Estimates for ideal, clean interfaces

surrogate r2SCAN+rVV10 predicts that cubic Cs2PbCl6(100) with a scheelite CaWO4(001) overlayer has a work of separation W_sep of 0.21 J/m2.

surrogate r2SCAN+rVV10 gives R-3 ZnPtF6(01-12) on P3221 SiO2(01-11) a work of separation W_sep of 1.17 J/m2.

surrogate r2SCAN+rVV10 predicts that I4/mmm Y2BiO2(101) on Pm-3m NdZn(100) has a work of separation W_sep of 1.87 J/m2.

surrogate r2SCAN+rVV10 gives Fd-3m C(111) on I-42d CuPN2(100) a work of separation W_sep of 3.85 J/m2.

surrogate r2SCAN+rVV10 gives Imma BaAg2(011) on C2/m Ga2O3(100) (remark: this method failed a lab check: work of separation) a work of separation W_sep of 0.85 J/m2.

surrogate r2SCAN+rVV10 predicts that trigonal CaZn2P2(0001) with a fluorite CaF2(110) overlayer has a work of separation W_sep of 0.52 J/m2.

surrogate r2SCAN+rVV10 predicts that I-4 ZnIn2Se4(001) on P-4m2 AlGaAs2(001) [zincblende (100)] has a work of separation W_sep of 1.67 J/m2.

surrogate r2SCAN+rVV10 predicts that R-3m NaYS2(0001) on R-3m MgAl2Se4(0001) has a work of separation W_sep of 0.26 J/m2.

surrogate r2SCAN+rVV10 predicts that orthorhombic SrZnO2(001) with a tetragonal BaMoO4(101) overlayer has a work of separation W_sep of 0.84 J/m2.

surrogate r2SCAN+rVV10 predicts that P-421c Pd4S(001) on Fd-3m LuRh2(110) has a work of separation W_sep of 4.12 J/m2.

surrogate r2SCAN+rVV10 gives tetragonal Cs2HgO2(001) with an orthorhombic PtO2(010) overlayer a work of separation W_sep of 0.64 J/m2.

surrogate r2SCAN+rVV10 predicts that NaCl-type ThGe(100) with a cubic SrMg(111) overlayer has a work of separation W_sep of 1.4 J/m2.